| formula | space group | system | functional | remark | result |
|---|---|---|---|---|---|
| interface of PbSnO3 with LaGa0.75Sc0.25O3, (001) orientation, at the in-plane lattice constant of BaTiO3 | - | - | an ML model of a dielectric-dependent hybrid + spin-orbit coupling | this method failed a lab check | conduction band offset of LaGa0.75Sc0.25O3 with respect to PbSnO3 2.64 eV |
| orthorhombic ZrNbOs(021) | No. 63 | - | ML-r²SCAN | - | surface energy per unit area 2.65 J/m² |
| a-Te-Ge-S-Si (25 at.% Ge, 22 at.% S and 13 at.% Si, balance Te) | - | - | ML-r2SCAN+rVV10 | a learned potential made the glass | dens. 4.24 g/cm3 |
| tetragonal Ca3BO4F | No. 140 | - | ML-r²SCAN | - | high-frequency dielectric constant 3.00 |
| orthorhombic GaSb5Te4Pt6(310) | No. 31 | - | ML-r²SCAN | - | surface energy per unit area 0.69 J/m² |
| tetragonal BaMnAsF | No. 129 | - | ML-r2SCAN and r2SCAN+rVV10 | - | high-frequency dielectric constant 6.54 |
| CaLuLi2 | Pmma | - | ML-r²SCAN | - | predicted band gap 0.00 eV |
| monoclinic Tl3Mn2Cl7 | No. 7 | - | ML-r2SCAN+U+rVV10 | - | formation energy per atom -1.41 eV per atom |
| rhombohedral CaLaSiPS6 | No. 146 | - | ML-GGA-PBEsol | - | incompressibility 19.9 GPa |
| R-3m YOF(0001) on F-43m AlAs(110) | - | - | ML-r2SCAN+rVV10 with HSE06 band edges | - | valence band offset of YOF with respect to AlAs -3.54 eV |
| monoclinic SrY2Zr6As6(011) | No. 6 | - | ML-r2SCAN+rVV10 | - | work function 3.37 eV |
| TiC(100)–ML HfSe2 interface | - | - | ML-r2SCAN+rVV10 with HSE06 band edges | this method failed a lab check | n-type Schottky barrier height 0.24 eV |
| interface of InGaAs (In content 18.75%) with InP, (001) orientation, at the in-plane lattice constant of In0.1875Ga0.8125As | - | - | ML-HSE06 + spin-orbit coupling | this method failed a lab check | valence band offset of In0.1875Ga0.8125As with respect to InP 0.36 eV |
| hexagonal Ti3V2MoB12(11-21) | No. 191 | - | an ML model of the study of adsorption in HSE06 (starting from r2SCAN's structures) | - | HSE06-calculated oxygen adsorption energy ΔE_O -1.41 eV |
| Pd(111) in contact with Y2Si2O7(110) | - | - | ML-r2SCAN+rVV10 with HSE06 band edges | - | n-type Schottky barrier height 3.15 eV |
| rhombohedral CsRb2P6S9 | No. 166 | Si_S defect | ML-HSE06 | further charges may be stable | trap level E_t − E_v (0/-) 1.96 eV |
| triclinic TlAl9(OH)10F20(001) | No. 2 | - | ML-r²SCAN | - | surface energy per unit area 0.78 J/m² |
| monoclinic Sc5Te3Pb2 | No. 10 | - | ML-HSE06 | - | predicted band gap 0.00 eV |
| monoclinic MnPtTe4 | No. 14 | - | ML-r²SCAN | - | predicted band gap 0.00 eV |
| MnNiAl4 | I41/amd | Mn migration by the vacancy mechanism, path: the easiest | ML-r2SCAN on a learned potential's paths | - | migration barrier 2.21 eV |
| Ca5Ir2In4 | Pbam | (010) surface | an ML model of the study of adsorption in HSE06 (starting from r2SCAN's structures) | - | HSE06-calculated hydrogen adsorption energy ΔE_H -0.69 eV |
| orthorhombic Ta7B2(010) | No. 26 | - | ML-r²SCAN | - | surface energy per unit area 3.03 J/m² |
| tetragonal Pd5Au4Zn | No. 123 | - | ML-r²SCAN | - | incompressibility 168 GPa |
| amorphous Ge-doped ZrO2 (12 cation % Ge) | - | - | ML-r2SCAN+rVV10 | a learned potential made the glass | dens. 5.40 g/cm3 |
| cubic ReSbO6 | No. 225 | - | ML-r2SCAN+rVV10 | - | modulus of rigidity (G) 135 GPa |
| Cr(110) in contact with NbO(110) | - | - | ML-r2SCAN+rVV10 | this method failed a lab check | work of separation W_sep 3.38 J/m² |
| a-Te-As-Si-O (11 at.% As, 10 at.% Si and 9 at.% O, balance Te) | - | - | ML-r2SCAN+D3 | a learned potential made the glass | predicted band gap excluding tail states 1.11 eV |
| ScGe/AlSb(110) metal-semiconductor junction | - | - | ML-r²SCAN | - | interface energy 0.50 J/m² |
| orthorhombic Fr5U2S4ICl8 | No. 71 | neutral V_Cl defect, chlorine-rich environment | ML-r2SCAN+rVV10 | - | E_form 3.37 eV |
| rhombohedral CoCr(BO3)2 | No. 148 | - | ML-HSE06, on the structure from r2SCAN+U | - | high-frequency dielectric constant 4.48 |
| Sr(111) in contact with CoSi2(110) | - | - | ML-r2SCAN+rVV10 | this method failed a lab check | work of separation W_sep 2.36 J/m² |
| monoclinic InGa2Sb3 | No. 9 | Sb_Ga defect | ML-HSE06 | further charges may be stable | trap level E_t − E_v (+/0) 0.63 eV |